Surrogate-model predictions

P6₃/mmc NiAs(101̄0)/Fm3̄m KH(100) stack / ML-predicted r2SCAN+rVV10 (remark: this method failed a lab check: work of separation) / work of separation: 0.39 J m⁻²
R3̄m TlErS₂(0001)/Pnma SnSe(100) stack / ML-predicted r2SCAN+rVV10 / work of separation: 0.24 J m⁻²
I41md NbAs(001) on P21/c MoO2(010) / ML-predicted r2SCAN+rVV10 / work of separation: 3.39 J m⁻²
I4₁/amd YSi₂(001)/P3̄m1 Ta₂C(0001) stack / ML-predicted r2SCAN+rVV10 / work of separation: 4.36 J m⁻²
AgMg(110)–CuAl2-structured Ta₂B(101) interface / ML-predicted r2SCAN+rVV10 (remark: this method has passed no lab check, and failed one on pairs that react) / work of separation: 2.8 J m⁻²
P6₃/mmc Re(0001)/Pbam Y₄C₅(100) stack / ML-predicted r2SCAN+rVV10 / work of separation: 2.27 J m⁻²
R-3m Y2C(0001) on I4/m CsAgO(110) / ML-predicted r2SCAN+rVV10 (remark: this method failed a lab check: work of separation) / work of separation: 2.62 J m⁻²
Pm3̄m HoRh(100)/I4/m Ti₅Se₄(110) stack / ML-predicted r2SCAN+rVV10 / work of separation: 2.35 J m⁻²
P63/m Nb3S4(10-10) on Fm-3m Ni(100) / ML-predicted r2SCAN+rVV10 / work of separation: 2.29 J m⁻²
Fm3̄m Ni(111)/I4/mcm Hf₂Si(211) stack / ML-predicted r2SCAN+rVV10 / work of separation: 4.36 J m⁻²
Pnma YScO3(001) on R-3m KLuS2(10-14) / ML-predicted r2SCAN+rVV10 / work of separation: 1.01 J m⁻²
I4/mcm Mo₅Ge₃(101)/R3̄c RhF₃(011̄2) stack / ML-predicted r2SCAN+rVV10 (remark: this method failed a lab check: work of separation) / work of separation: 2.86 J m⁻²